# Properties predicted by machine learning for materials that may not exist (not simulated directly)

With ML-r2SCAN+rVV10 with HSE06 band edges, we obtain for the lanthanum tantalate (001)/hexagonal copper(I) iodide (10-10) interface a barrier height for holes going from the film to the substrate of -2.64 eV.